non-crystalline Se53Te29As18 | ML-r2SCAN+rVV10 (remark: a learned potential made the glass) | mass density ρm: 4.85 g/cc
Ag5Rb7O6 in #198 | ML-r2SCAN+rVV10 | average electron effective mass: 0.89 m₀
amorphous Ta76Ga24 oxide | ML-r2SCAN+rVV10 (remark: a learned potential made the glass) | tensile modulus: 89 GPa
Sr3Si3Sb2P4 in P212121, (011) surface, from the bulk band edges | ML-HSE06 hybrid DFT | ionisation energy: 4.24 eV
Si2B6As in #68 | ML-r2SCAN+rVV10 | average electron effective mass: 0.49 m₀
PtPd3As8 in #4 | ML-r2SCAN+rVV10 | G-modulus: 72 GPa
body-centered tetragonal In, dilute Sn dopant | ML-r2SCAN meta-GGA | solution enthalpy referenced to the pure solute element: 0.41 eV
Be5B2Te8 in #162 | ML-r2SCAN meta-GGA | predicted energy band gap: 0.97 eV